Task: estimate the ML-r²SCAN+U+rVV10 on a learned potential's paths result for interstitial I (I_i) diffusion in Ti3ICl7 [Cm] (ion charge: 1, path: the easiest).
Answer: migration barrier 0.47 eV

Q: What does ML-HSE06 on a learned potential's paths give for O vacancy hopping in SnIn2HgO6 [P-1] (ion charge: -2, path: the easiest)?
A: The migration barrier is 0.87 eV.

Task: estimate the ML-r²SCAN on a learned potential's paths result for O migration by the vacancy mechanism in ZrCu6Ir3O14 [Pmmm] (path: the easiest).
Answer: migration barrier 1.31 eV

Q: What does ML-HSE06 on a learned potential's paths give for In migration by the vacancy mechanism in Tl2InTaS5 [I4/mmm] (charge: 2, path: the easiest)?
A: The migration barrier is 0.96 eV.

Q: What does ML-HSE06 on a learned potential's paths give for interstitial O (O_i) diffusion in stannic oxide [P4_2/mnm] (path: the easiest)?
A: The migration barrier is 0.89 eV.

Q: What does ML-r²SCAN on a learned potential's paths give for B migration by the vacancy mechanism in Ta3WB4 [Pm] (path: the easiest)?
A: The migration barrier is 1.50 eV.

Q: What does ML-HSE06 on a learned potential's paths give for Ni vacancy hopping in Mg3V4Si2NiO12 [P2_1] (ion charge: 3, path: the easiest)?
A: The migration barrier is 1.45 eV.

Q: What does ML-HSE06 on a learned potential's paths give for O vacancy hopping in Ga2Sr4BaO10 [P3] (ion charge: -2, path: the easiest)?
A: The migration barrier is 0.83 eV.

Q: What does ML-r²SCAN on a learned potential's paths give for Sc migration by the vacancy mechanism in ScPO4 [I41/a] (charge: 3, path: the easiest)?
A: The migration barrier is 3.19 eV.

Task: estimate the ML-HSE06 on a learned potential's paths result for Ag vacancy hopping in Ag3PSe4 [Pmn2_1] (ion charge: 1, path: the easiest).
Answer: migration barrier 0.30 eV

Q: What does ML-HSE06 on a learned potential's paths give for Li migration by the interstitial mechanism in Li2TaNbS6 [R3] (charge: 1, path: the easiest)?
A: The migration barrier is 0.50 eV.

Task: estimate the ML-r²SCAN on a learned potential's paths result for Cu vacancy hopping in Cu2Fe7 [Fmmm] (path: the easiest).
Answer: migration barrier 0.71 eV

Q: What does ML-r²SCAN on a learned potential's paths give for interstitial Cu (Cu_i) diffusion in Pd3Cu4Zn4Mn [R3m] (path: the easiest)?
A: The migration barrier is 0.24 eV.

Task: estimate the ML-r²SCAN+rVV10 on a learned potential's paths result for Cd vacancy hopping in cadmium sulphide [P3_221] (ion charge: 2, path: the easiest).
Answer: migration barrier 0.56 eV

Q: What does ML-r²SCAN on a learned potential's paths give for O vacancy hopping in BaSiTeO6 [P-31c] (ion charge: -2, path: the easiest)?
A: The migration barrier is 0.99 eV.

Q: What does ML-r²SCAN on a learned potential's paths give for interstitial Y (Y_i) diffusion in yttrium mononitride [F-43m] (ion charge: 3, path: the easiest)?
A: The migration barrier is 1.52 eV.

Task: estimate the ML-HSE06 on a learned potential's paths result for interstitial Te (Te_i) diffusion in ZnCd7Te8 [F-43m] (path: the easiest).
Answer: migration barrier 0.27 eV

Task: estimate the ML-HSE06 on a learned potential's paths result for Cu migration by the vacancy mechanism in Cu2HgSnS4 [I-42m] (charge: 1, path: the easiest).
Answer: migration barrier 1.08 eV

Task: estimate the ML-r²SCAN+rVV10 on a learned potential's paths result for As migration by the vacancy mechanism in Ba3Ga2As4 [C2/c] (charge: -3, path: the easiest).
Answer: migration barrier 0.89 eV

Task: estimate the ML-HSE06 on a learned potential's paths result for Li migration by the interstitial mechanism in LiAlTe2 [I-42d] (charge: 1, path: the easiest).
Answer: migration barrier 0.32 eV

Q: What does ML-r²SCAN on a learned potential's paths give for Sr vacancy hopping in AlInSr2O5 [P6_3/mmc] (ion charge: 2, path: the easiest)?
A: The migration barrier is 1.46 eV.

Q: What does ML-HSE06 on a learned potential's paths give for Zn vacancy hopping in GaIn2Zn8AlSe14 [P2_1] (ion charge: 2, path: the easiest)?
A: The migration barrier is 1.22 eV.

Task: estimate the ML-r²SCAN+rVV10 on a learned potential's paths result for interstitial Sr (Sr_i) diffusion in antiperovskite Sr3GeO [Pnma] (ion charge: 2, path: the easiest).
Answer: migration barrier 0.16 eV

Q: What does ML-r²SCAN+rVV10 on a learned potential's paths give for Ag vacancy hopping in SnAg2Se3 [Cc] (ion charge: 1, path: the easiest)?
A: The migration barrier is 0.31 eV.

Q: What does ML-r²SCAN on a learned potential's paths give for S vacancy hopping in Zn2Li4As2Se2S5 [Amm2] (ion charge: -2, path: the easiest)?
A: The migration barrier is 1.01 eV.

Task: estimate the ML-r²SCAN on a learned potential's paths result for Ca migration by the vacancy mechanism in CaAu2Te4 [I41/a] (charge: 2, path: the easiest).
Answer: migration barrier 1.44 eV

Q: What does ML-r²SCAN on a learned potential's paths give for Rb vacancy hopping in ScY2Rb3Se6 [C2/m] (ion charge: 1, path: the easiest)?
A: The migration barrier is 0.63 eV.

Task: estimate the ML-r²SCAN on a learned potential's paths result for Co migration by the vacancy mechanism in CoAlSi [P4/nmm] (path: the easiest).
Answer: migration barrier 2.28 eV

Task: estimate the ML-HSE06 on a learned potential's paths result for O vacancy hopping in C6H8N4O2 [P2_1/c] (ion charge: -2, path: the easiest).
Answer: migration barrier 1.17 eV

Q: What does ML-r²SCAN+rVV10 on a learned potential's paths give for interstitial Sr (Sr_i) diffusion in Sr5Sb3Cl [I4/mcm] (ion charge: 2, path: the easiest)?
A: The migration barrier is 0.27 eV.

Task: estimate the ML-r²SCAN on a learned potential's paths result for Zn migration by the vacancy mechanism in LaNi2Zn [Pmmn] (path: the easiest).
Answer: migration barrier 1.02 eV

Q: What does ML-r²SCAN on a learned potential's paths give for Rh vacancy hopping in Zn2Rh3Si2 [R-3m] (path: the easiest)?
A: The migration barrier is 1.76 eV.